# Approximate values from a learned model for known or invented materials

Li5MoSbSe2S6 [Pm] | ML-DFT-HSE06 | predicted least direct gap 2.13 eV
ZnInTiF6 [C2/c] | ML-r²SCAN+U | predicted least direct gap 2.05 eV
C14H15ClNb2OPd [P-1] | ML-r²SCAN+rVV10 | predicted least direct gap 2.27 eV
WCrO6 [R3m] | ML-DFT-HSE06 | predicted least direct gap 3.12 eV
Rb3Cu2BaF9 [R3m] | ML-r²SCAN+U | predicted least direct gap 2.03 eV
Mg2SbN3 [Cmcm] | ML-HSE06+D3 | predicted least direct gap 2.44 eV
Mg3ZrO5 [C2] | ML-DFT-r2SCAN | predicted least direct gap 4.67 eV
Fe(NO3)2 [P21/c] | ML-r²SCAN+U | predicted least direct gap 2.24 eV
Ra3CaSb2S [Immm] | ML-r²SCAN+rVV10 | predicted least direct gap 1.02 eV
Tl2Ba3Se6 [P6_3/mcm] | ML-DFT-HSE06 | predicted least direct gap 0.91 eV
K2WS4 [P21/m] | ML-HSE06+D3 | predicted least direct gap 2.80 eV
NaIn3SrSiS4 [I-4] | ML-DFT-HSE06 | predicted least direct gap 1.79 eV
Cu3Ni(PO4)4 [Pm] | ML-DFT-r2SCAN | predicted least direct gap 0.32 eV
SrMnCoO3 [Cm] | ML-r²SCAN+U | predicted least direct gap 1.84 eV
MgCoHf3O8 [Cm] | ML-DFT-HSE06 | predicted least direct gap 4.77 eV
YScO2Te [P2_1/m] | ML-DFT-r2SCAN | predicted least direct gap 2.21 eV
NH4YTaO4F [Cc] | ML-r²SCAN+rVV10 | predicted least direct gap 4.64 eV
K8Rb5Br19 [P2_1/c] | ML-r²SCAN+rVV10 | predicted least direct gap 2.09 eV
Ba4BeSe5 [I-4] | ML-DFT-HSE06 | predicted least direct gap 2.96 eV
CdZnTeSe [R3m] | ML-HSE06+D3 | predicted least direct gap 1.57 eV
CaHg3P6O18I2 [P-1] | ML-DFT-HSE06 | predicted least direct gap 3.05 eV
RaYb2O4 [Pnma] | ML-DFT-HSE06 | predicted least direct gap 4.30 eV
C7H9CuPo3N5O10 [P21/m] | ML-DFT-HSE06 | predicted least direct gap 3.35 eV
C7H8Cl3F [P2_1/c] | ML-r²SCAN+rVV10 | predicted least direct gap 4.83 eV